ML-r2SCANh predicts that Be4Zn4Te3Se3S2 (space group P-1) has an electronic part of the relative permittivity (εel) of 6.08. ML-r²SCAN gives the (10-10) face of RbClO4 (space group P63mc) a surface energy of 0.13 J m-2. ML-r2SCAN+rVV10 with HSE06 band edges gives Im-3m K(110) on I4122 CdAs2(100) (remark: this method failed a lab check) an n-type SBH of -0.03 eV. ML-r2SCAN+rVV10 gives rubidium trisulfide (100) (Cmc21)/titanium carbide (100) (Fm-3m) (remark: this method failed a lab check) a work of separation of 0.57 J m-2. ML-GGA-PBEsol gives the (112) face of Y2Ga2PtAu (space group Pnma) a WF of 3.80 eV. ML-r2SCAN+rVV10 predicts that amorphous Ga$_{13}$As$_{13}$S$_{74}$ (remark: a learned potential made the glass) has a volumetric mass density of 2.73 g cm⁻³. ML-r²SCAN predicts that La10Ga3Sb5Te5 (space group C2/c) has a Drude plasma frequency of 1.35 eV. ML-r2SCAN with HSE06's shift gives AsSbPTe glass (atomic ratio As:Sb:P:Te = 19:17:27:37) (remark: a learned potential made the glass; this method failed a lab check) an estimated Tauc band gap of 0.56 eV. ML-r²SCAN gives Sr8Ag2Zn (space group Cm) a Drude plasma frequency of 1.78 eV. ML-HSE06+SOC gives the interface of In0.5Al0.125Ga0.375Sb with indium antimonide, coherently strained to (001)-oriented In0.875Al0.125Sb (remark: this method failed a lab check) a CBO (InSb − In0.5Al0.125Ga0.375Sb) of -0.04 eV. ML-r2SCAN with HSE06 band edges predicts that ScNi2Ga on ZnO(000-1) (remark: this method failed a lab check) has an n-type SBH of -0.07 eV. ML-r²SCAN gives the (2-1-19) surface of Bi2IrO6 (space group R-3) a WF of 5.71 eV. ML-r2SCAN with HSE06 band edges predicts that O vacancy in Li3TaO4 (space group I-43m) (in the growth that favours it most) (remark: further charges may be stable) has a formation energy with the Fermi level at midgap of -0.07 eV. ML-r2SCAN+rVV10 with HSE06 band edges predicts that the calcium scandate (001) (Pnma)/lanthanum ferrite (100) (Pnma) interface has a VBO (CaSc2O4 − LaFeO3) of -0.58 eV. ML-r2SCAN+rVV10 predicts that AlH glass (atomic ratio Al:H = 65:35, 2.115 g/cm3) (remark: a learned potential made the glass) has an E of 89 GPa. ML-r2SCAN with HSE06's shift predicts that amorphous La46Al28Nb26 oxynitride with 50% N (remark: a learned potential made the glass; this method failed a lab check) has an estimated Tauc band gap of 3.27 eV. ML-HSE06 gives Ca2LaPd2O7 (space group I4/mmm) an estimated band gap Eg of 0.00 eV. ML-HSE06+SOC predicts that AlAs0.0625Sb0.9375/GaAs0.875Sb0.125 on InAs(001) (remark: this method failed a lab check) has a VBO (AlAs0.0625Sb0.9375 − GaAs0.875Sb0.125) of -0.25 eV. ML-r2SCAN+rVV10 with HSE06 band edges predicts that R-3m Ba2NF(10-14) on Pa-3 PtP2(100) has a VBO (Ba2NF − PtP2) of -0.41 eV. ML-r2SCAN+rVV10 predicts that sodium chloride (110) (Fm-3m)/phosphorus(010) (Cmce) (remark: this method failed a lab check) has a work of separation of 0.26 J m-2. ML-HSE06 gives the (110) face of Ca2BaO3 (space group Cc) (from the bulk band edges) an ionization energy of 4.29 eV. ML-HSE06 predicts that La–Al–Sc–O–N glass (29.2 at.% La, 10.6 at.% Al, 2.5 at.% Sc, 46.2 at.% O and 11.5 at.% N) (remark: a learned potential made the glass) has an estimated E_gap (incl. tail states) of 3.63 eV. ML-r²SCAN gives the (010) surface of AgZn2 (space group Cm) a surface energy of 0.98 J m-2. ML-r2SCAN+rVV10 gives FeAl6(111) (Cmcm)/silicon(111) (Fd-3m), fit 2 (remark: this method failed a lab check) a work of separation of 2.45 J m-2. ML-r2SCAN+U gives La5Ti4OsO18 (space group Cm) a hole mass of 9.0 m0. ML-r2SCAN+rVV10 with HSE06 band edges gives the Ag self-interstitial in CsAgS (space group I4/mmm) (remark: further charges may be stable) a (+1/0) thermodynamic transition level above the valence band edge of 1.41 eV. ML-r²SCAN predicts that the (01-12) face of PtHfO3 (space group R-3) has a surface energy of 0.95 J m-2. ML-r2SCAN+rVV10 gives lithium oxide (111) (Fm-3m)/magnesium oxide (100) (Fm-3m) (remark: this method failed a lab check) a work of separation of 0.60 J m-2. ML-HSE06+SOC gives In0.9375Ga0.0625P/MgS0.0625Se0.9375 on InP(110) (remark: this method failed a lab check) a CBO (MgS0.0625Se0.9375 − In0.9375Ga0.0625P) of 0.79 eV. ML-r²SCAN predicts that a film of α-FeSi2 on gallium arsenide (110) has an interfacial energy γ of 1.81 J m-2. ML-r²SCAN predicts that the (0001) face of Li3Ga7 (space group R-3m) has a WF of 3.74 eV. ML-r²SCAN gives PtAl4Zn5 (space group P4/mmm) a modulus of rigidity (G) of 33.3 GPa.